Surrogate-model predictions

Within ML-r2SCAN+rVV10, LaY7S12 (space group P21/m) is found to have a density of 4.02 g/cm³. Within ML-r2SCAN+rVV10, PbLiAsS<sub>3</sub> (space group Pmn2<sub>1</sub>) is found to have a density of 4.70 g/cm³. CdIn4P4Se (space group R3m) was studied in ML-r2SCAN+rVV10, where its density equals 4.95 g/cm³. Within ML-r2SCAN+rVV10, Ba<sub>12</sub>PtGa<sub>5</sub> (space group C2/m) is found to have a density of 4.64 g/cm³.